Surrogate-model predictions

With ML-predicted HSE06, we obtain for the Sn_Al–Clᵢ pair in α-Al₂O₃ (space group R3̄c) (remark: shallow levels aren't counted) a (+1/+2) thermodynamic transition level above the valence band edge of 2.75 eV.

Calculations on the As_O–Si_Hf pair in polar orthorhombic HfO₂ (space group Pca2₁) with ML-predicted HSE06 (remark: shallow levels aren't counted) yield a (+1/+3) thermodynamic transition level above the valence band edge of 2.43 eV.